crystal	functional	remark	density [g/cm³]
a-Si36Sb12Te52 (at.%)	ML-r2SCAN+rVV10	a learned potential made the glass	4.52